1. NbGdNaKO5 (space group P4/nmm, #129): ML-r²SCAN shifted to the HSE06 gap direct absorption at 589 nm 0.0 per μm
2. PdCo2RbBr8 (space group R-3, #148): ML-r²SCAN+U+rVV10 shifted to the HSE06 gap direct absorption at 589 nm 15.9 per μm
3. NbTa3Cu2O11 (space group Cc, #9): ML-r²SCAN+U shifted to the HSE06 gap direct absorption at 589 nm 0.0 per μm
4. TaCsB2O6 (space group Pmn21, #31): ML-r²SCAN shifted to the HSE06 gap direct absorption at 589 nm 0.0 per μm
5. TlCuF5 (space group C2/c, #15): ML-r²SCAN shifted to the HSE06 gap direct absorption at 589 nm 0.0 per μm
6. SrBi2TiO6 (space group R3): ML-r²SCAN shifted to the HSE06 gap direct absorption at 589 nm 0.0 per μm
7. V2Ba4O9 (space group C2/c, #15): ML-r²SCAN shifted to the HSE06 gap direct absorption at 589 nm 0.0 per μm
8. CaHfHg3Te3AuF7 (space group R3, #146): ML-r²SCAN+rVV10 shifted to the HSE06 gap direct absorption at 589 nm 0.1 per μm
9. LuBi3O4Cl4 (space group Amm2): ML-r²SCAN+rVV10 shifted to the HSE06 gap direct absorption at 589 nm 0.0 per μm
10. CrMn18Te16SeO3 (space group P-1, #2): ML-r²SCAN shifted to the HSE06 gap direct absorption at 589 nm 12.8 per μm
11. Sn2ZnMn3Na6F24 (space group C2/m, #12): ML-r²SCAN+U shifted to the HSE06 gap direct absorption at 589 nm 0.0 per μm
12. NaSrGaF6 (space group P21): ML-r²SCAN shifted to the HSE06 gap direct absorption at 589 nm 0.0 per μm